Estimates for ideal, clean interfaces

surrogate r²SCAN+rVV10 gives the TaRu(101)/rhombohedral alumina(01-12) interface (remark: this method failed a lab check: work of separation) a work of separation of 2.4 J/m².

surrogate r²SCAN+rVV10 predicts that the rubidium hexachlorotellurate (110)/strontium nitride iodide (0001) interface has a work of separation of 0.38 J/m².